Learned estimates of DFT results for possibly hypothetical materials (not simulated directly)

barium nickel tin oxide BaNi2SnO5 (#71)
functional: ML-r2SCAN
rigidity modulus: 74 GPa

sodium manganese tantalum oxide NaMn2TaO4 (#5)
functional: ML-r2SCAN+U
rigidity modulus: 54 GPa

Al-Sn-W compound AlSnW4 (#225)
functional: ML-r2SCAN
rigidity modulus: 96 GPa

ScAuZn4 (I-4m2)
functional: ML-r2SCAN
rigidity modulus: 39.5 GPa

sodium zinc sulfide NaZn7S8 (#160)
functional: ML-r2SCAN+rVV10
rigidity modulus: 24.8 GPa

magnesium nickel cobalt oxide Mg6NiCoO8 (#123)
functional: ML-r2SCAN+U
rigidity modulus: 124 GPa

O5 P1 Ta1 (#40)
functional: ML-r2SCAN
rigidity modulus: 60 GPa

Sc-Zr-Co compound ScZr2Co (#62)
functional: ML-r2SCAN
rigidity modulus: 33.0 GPa

Mn-Zn-Ni-Pd compound MnZn6Ni6Pd6 (#26)
functional: ML-r2SCAN+D4
rigidity modulus: 60 GPa

platinum hafnium tin sulfide Pt7Hf6SnS28 (#148)
functional: ML-r2SCAN+rVV10
rigidity modulus: 22.5 GPa

calcium gallium phosphide CaGa2P2 (#10)
functional: ML-r2SCAN
rigidity modulus: 50 GPa

Sc3Si2Ge4Rh9 (P-4m2)
functional: ML-r2SCAN
rigidity modulus: 76 GPa